# Machine-learning estimates

Crystal; Space group; Case; Functional; Remark; Result
Na(110) on GeO2(100) (rutile structure); -; -; ML-r2SCAN+rVV10 with HSE06 band edges; -; Schottky barrier to the conduction band -0.34 eV
triclinic C8H12Br2N2O2; P-1; -; ML-r2SCAN+rVV10; -; effective mass of holes 5.5 m₀
ZnSe–Al0.625Ga0.375As0.8125P0.1875 heterointerface, coherently strained to (110)-oriented GaAs; -; -; ML-HSE06 + spin-orbit coupling; this method failed a lab check; VBM of ZnSe relative to Al0.625Ga0.375As0.8125P0.1875 -0.63 eV
Sb42S51Te7 glass; -; -; ML-HSE06; a learned potential made the glass; predicted gap without tail states 2.03 eV
monoclinic InBiTeS2; P21/m; N substitutional on Te, in the growth that favours it most; ML-r2SCAN+rVV10 with HSE06 band edges; further charges may be stable; formation energy ΔE_f with the Fermi level at the center of the bandgap 2.85 eV
Co75Ni9Ge5Fe11 glass; -; -; ML-r2SCAN; "a learned potential made the glass; the modulus is about 15% above a fully relaxed glass's"; Young's modulus of elasticity 151 GPa
tetragonal CrCoRuGe (chromium cobalt ruthenium germanide); I-4m2; -; ML-r2SCAN; -; E_form -0.07 eV/atom
MgO(001) with an Os(0001) overlayer; -; -; ML-r2SCAN+rVV10 with HSE06 band edges; -; Schottky barrier to the conduction band 4.27 eV
V3Pt/c-BN(110) interface; -; -; ML-r2SCAN; -; interface energy 3.57 J/m²
ZnTe0.3125Se0.6875–GaAs heterointerface, coherently strained to (110)-oriented GaAs; -; -; ML-HSE06 + spin-orbit coupling; this method failed a lab check; VBM of ZnSe0.6875Te0.3125 relative to GaAs -0.37 eV
LaOCl(001) with a Cd(0001) overlayer; -; -; ML-r2SCAN+rVV10; this method failed a lab check; ideal work of separation 0.30 J/m²
cubic ScAsTe; P213; at 300 K; ML-r2SCAN+rVV10; -; lattice thermal conductivity κ_pure of isotopically pure material 5.2 W m⁻¹ K⁻¹
Cd0.25Mg0.75S0.9375Se0.0625–Mg0.125Zn0.875S heterointerface, coherently strained to (001)-oriented In0.25Al0.75P; -; -; ML-HSE06 + spin-orbit coupling; this method failed a lab check; VBM of Cd0.25Mg0.75S0.9375Se0.0625 relative to Zn0.875Mg0.125S -0.46 eV
CaVSiO5; Im-3; -; ML-r2SCAN; -; effective mass of holes 7.4 m₀
tetragonal In2AgAsS2; I-4m2; (001) facet; ML-r2SCAN; -; ionization potential 5.59 eV
monoclinic Sc4TaN5 (scandium tantalum nitride); C2/m; -; ML-r2SCAN; -; E_form -2.04 eV/atom